Values estimated by a neural network for known or invented materials (not first-principles results):

Within ML-r²SCAN, LaZnAl2B [I4mm] is found to have an incompressibility of 92 GPa.

2L-AgSbH3I was studied in ML-r2SCAN+rVV10 (remark: this method failed a lab check), where its work of separation W_sep equals 0.245 J m⁻².

Rb3Sc3PoO5 [P-1] was studied in ML-HSE06, where its estimated band gap equals 2.36 eV.

Within ML-r²SCAN, Ra3NdSmAg8Te4S6 [P-1] is found to have a G-modulus of 21.3 GPa.

a film of hexagonal manganese antimonide (10-10) on tetragonal tin monoxide (001) was studied in ML-r2SCAN+rVV10 with HSE06 band edges (remark: this method failed a lab check), where its Schottky barrier Φn equals -0.08 eV.

Within an ML model of a learned potential, amorphous Ge14Ga19Te33Se34 is found to have a volumetric mass density of 4.92 g cm⁻³.

The (100) surface of LiWSbO6 [Ima2] was studied in ML-r²SCAN, where its surface formation energy equals 0.99 J m⁻².

Within ML-r2SCAN+rVV10, fcc platinum(100)/tetragonal silver indium selenide (101) (remark: this method failed a lab check) is found to have a W_sep of 2.24 J m⁻².

the dinickel germanide/Cd2SeTe(001) metal-semiconductor junction was studied in ML-r²SCAN, where its γ_int equals 1.11 J m⁻².

amorphous Zr49Y24Mg27 was studied in ML-r²SCAN (remark: a learned potential made the glass), where its E_form equals 0.14 eV per atom.

amorphous B6Se72Te22 was studied in ML-r2SCAN+rVV10 (remark: a learned potential made the glass), where its E_form equals 0.04 eV per atom.

MgHgSb2 [P2_1/c] was studied in ML-r2SCAN, quasi-harmonic to first order, where its mean linear thermal expansion coefficient at 300 K from r2SCAN equals 15.0 ppm/K.

Within ML-r2SCAN with HSE06 band edges, a Mg-on-Cd substitution in CdS [F-43m] (remark: further charges may be stable) is found to have a transition level ε(0/-1) measured from the VBM of 2.79 eV.

Within an ML model of the study of a defect (r2SCAN+rVV10, against HSE06's band edges), a H interstitial in HgZn2Te3 [Cc] (remark: further charges may be stable) is found to have a defect formation energy at mid-gap under the most favorable growth conditions of 1.93 eV.

Within ML-r²SCAN, LaSi on Ge(111) is found to have a γ_int of -0.30 J m⁻².

a film of monoclinic niobium diarsenide (001) on rhombohedral Bi4Te3(01-15) was studied in ML-r2SCAN+rVV10 with HSE06 band edges (remark: this method failed a lab check), where its Schottky barrier Φn equals 0.05 eV.